Eu4As2BrCl [R-3] was studied in ML-r²SCAN+rVV10, where its current spin polarisation P equals 95 %.

Within ML-r2SCAN, Hf3Sc2TaSnOs3 [Cmmm] is found to have a current spin polarisation P of 7 %.

Within ML-r2SCAN, Bi2CuMnSb5 [Cmc21] is found to have a current spin polarisation P of 14 %.

Cr4In3Ni8Sb [P-3m1] was studied in ML-r2SCAN, where its current spin polarisation P equals 19 %.

Within ML-r2SCAN, Hf2CrZn3 [P63/mmc] is found to have a current spin polarisation P of -5 %.

FeCuPdPt2 [P321] was studied in ML-r2SCAN, where its current spin polarisation P equals 48 %.

Fe2Rh8Au [Pmmm] was studied in ML-r2SCAN, where its current spin polarisation P equals 4 %.

Zr2CuAl5 [Pbam] was studied in ML-r2SCAN, where its current spin polarisation P equals 1 %.

Within ML-r2SCAN, PuTi5 [P6/mmm] is found to have a current spin polarisation P of -17 %.

CaCoIr2Ga4 [R-3m] was studied in ML-r2SCAN, where its current spin polarisation P equals 18 %.

Within ML-r2SCAN, Hf6Al2InRe [P42/mnm] is found to have a current spin polarisation P of 3 %.

Within ML-r2SCAN, Ge6IrRh [P-6m2] is found to have a current spin polarisation P of 12 %.

MnCoAl [P4/nmm] was studied in ML-r2SCAN, where its current spin polarisation P equals 55 %.

Ag3MnBr8 [C2/m] was studied in ML-r²SCAN+U+rVV10, where its current spin polarisation P equals 68 %.

Within ML-r2SCAN, CoTi3Se6 [R-3] is found to have a current spin polarisation P of -18 %.

Ta7Mn7Be7Co7SiPd8 [P3m1] was studied in ML-r2SCAN, where its current spin polarisation P equals 13 %.

La7InNi5Rh2 [F-43m] was studied in ML-r2SCAN, where its current spin polarisation P equals 1 %.

Within ML-r2SCAN, Sr2Co17SiNi3 [Pbcn] is found to have a current spin polarisation P of 76 %.

Y2OCo3 [P63/mmc] was studied in ML-r2SCAN, where its current spin polarisation P equals 24 %.

Within ML-r2SCAN, La14AlIn28Fe7Pt9 [P-62m] is found to have a current spin polarisation P of 14 %.

Within ML-r2SCAN, BaInFe17Si4 [Cmm2] is found to have a current spin polarisation P of 69 %.

Within ML-r2SCAN, Mn6CoMo [Pm] is found to have a current spin polarisation P of 1 %.

Within ML-r2SCAN, SrCaIr4 [F-43m] is found to have a current spin polarisation P of 10 %.

Within ML-r2SCAN, VFeAl4 [R3m] is found to have a current spin polarisation P of 8 %.